Estimates, from a fitted model

For each compound: ML-estimated Debye θ [K]; ML-estimated coefficient of thermal conductivity [W/(m K)]; ML-estimated enthalpy of formation ΔH_f [eV/atom]; ML-estimated volume per atom [Å³]
BaCd0.4Co1.6Sb2 is 237 2.4 -0.47 24.4
YV6Sb6 [P6/mmm, no. 191] is 324 2.7 -0.38 19.29
ZrMnSi is 478 6.9 -0.73 15.76
ErNi0.816SbRh0.144 is 302 2.4 -0.9 20.9
Dy2.58CoMg2.42 [F-43m, no. 216] is 232 5.6 -0.18 24.3
CuPtBi2 is 170 30 -0.21 21.9
Ni5Ag8 is 271 90 0.14 14.64
Tl3Fe2Se4 [Pnma, no. 62] is 144 0.9 -0.40 26.1
Pr2V3Ru3 is 248 13 -0.22 17.66
PrCo3Hf2 is 257 15 -0.34 17.31
ScRh3B0.52C0.48 is 396 20 -0.70 13.25
TaRu4As12 is 367 3.7 -0.38 17.30
CrCu0.02B3.98 is 1162 32 -0.29 7.44
CaSnP is 276 18 -0.8 25.6
V5GeO2 is 506 5.4 -1.3 11.67
Y2.97Er0.03Pt [Pnma] is 184 1.1 -0.74 27.5
CsCoAs is 162 2.5 -0.39 29.8
TcBr22 is 111 0.8 -0.18 33.4
Cr15Ir2S15 [Pm-3m, no. 221] is 343 2.5 -0.78 15.93
Zr0.052Ni0.948 is 445 47 -0.11 11.43
SrZnAsF is 323 2.3 -2.0 19.33
Ir0.2325Pt0.6975Te2 is 204 13 -0.29 24.6
MgBiPO is 230 5.7 -1.2 19.10
Ge0.5Sb0.5 is 218 18 -0.02 26.3